Values estimated by a neural network (not simulated directly):

Ag14Cd2O9 (P-3)
functional: ML-r2SCAN shifted to the HSE06 gap
optical anisotropy Δn in the long-wavelength limit: 0.0234

Pd2Fe4MgSrO12 (Pna21, orthorhombic)
functional: ML-r2SCAN+U shifted to the HSE06 gap
optical anisotropy Δn in the long-wavelength limit: 0.065

HgZnSe2 (P4122, tetragonal)
functional: ML-r2SCAN shifted to the HSE06 gap
optical anisotropy Δn in the long-wavelength limit: 0.112

Ba7Br2F12 (P-6, hexagonal)
functional: ML-r2SCAN shifted to the HSE06 gap
optical anisotropy Δn in the long-wavelength limit: 0.0070

MnZn4Se5 (Cm, monoclinic)
functional: ML-r2SCAN shifted to the HSE06 gap
optical anisotropy Δn in the long-wavelength limit: 0.0093

C11H13N5 (P-1, triclinic)
functional: ML-r2SCAN+rVV10 shifted to the HSE06 gap
optical anisotropy Δn in the long-wavelength limit: 0.31

CeTlP4O12 (P21/c, monoclinic)
functional: ML-r2SCAN+U shifted to the HSE06 gap
optical anisotropy Δn in the long-wavelength limit: 0.0175

W2Cs3N5 (P-3m1, trigonal)
functional: ML-r2SCAN shifted to the HSE06 gap
optical anisotropy Δn in the long-wavelength limit: 0.104

C19H14NP (P-1, triclinic)
functional: ML-r2SCAN+rVV10 shifted to the HSE06 gap
optical anisotropy Δn in the long-wavelength limit: 0.29

Ba2O3H2 (P-3m1, trigonal)
functional: ML-r2SCAN+rVV10 shifted to the HSE06 gap
optical anisotropy Δn in the long-wavelength limit: 0.0267

YScSe3 (R3c)
functional: ML-r2SCAN+rVV10 shifted to the HSE06 gap
optical anisotropy Δn in the long-wavelength limit: 0.031

BiRuFeO5 (C2/c, monoclinic)
functional: ML-r2SCAN+U shifted to the HSE06 gap
optical anisotropy Δn in the long-wavelength limit: 0.35

ZrAg3La3Se8 (R-3m, rhombohedral)
functional: ML-r2SCAN+rVV10 shifted to the HSE06 gap
optical anisotropy Δn in the long-wavelength limit: 0.119

Na2SiO3 (P21/c, monoclinic)
functional: ML-r2SCAN shifted to the HSE06 gap
optical anisotropy Δn in the long-wavelength limit: 0.0099

MoSn7H16O16 (C2, monoclinic)
functional: ML-r2SCAN+U+rVV10 shifted to the HSE06 gap
optical anisotropy Δn in the long-wavelength limit: 0.074

YLi2F5 (Pnma, orthorhombic)
functional: ML-r2SCAN shifted to the HSE06 gap
optical anisotropy Δn in the long-wavelength limit: 0.0109

VBa2Se5 (P21/c, monoclinic)
functional: ML-r2SCAN+rVV10 shifted to the HSE06 gap
optical anisotropy Δn in the long-wavelength limit: 0.30

CuCaTeO5 (C2/c, monoclinic)
functional: ML-r2SCAN shifted to the HSE06 gap
optical anisotropy Δn in the long-wavelength limit: 0.111

BeBr2 (Ibam)
functional: ML-r2SCAN+rVV10 shifted to the HSE06 gap
optical anisotropy Δn in the long-wavelength limit: 0.051

CdCoAcO6 (P312, trigonal)
functional: ML-r2SCAN+U shifted to the HSE06 gap
optical anisotropy Δn in the long-wavelength limit: 0.192

C4H8N2O3 (P21, monoclinic)
functional: ML-r2SCAN+rVV10 shifted to the HSE06 gap
optical anisotropy Δn in the long-wavelength limit: 0.135

AgYTePo (Cmm2, orthorhombic)
functional: ML-r2SCAN+rVV10 shifted to the HSE06 gap
optical anisotropy Δn in the long-wavelength limit: 0.110

C13H13ClP2OSe (P-1, triclinic)
functional: ML-r2SCAN+rVV10 shifted to the HSE06 gap
optical anisotropy Δn in the long-wavelength limit: 0.251

CsInBr4 (C2/c)
functional: ML-r2SCAN+rVV10 shifted to the HSE06 gap
optical anisotropy Δn in the long-wavelength limit: 0.0221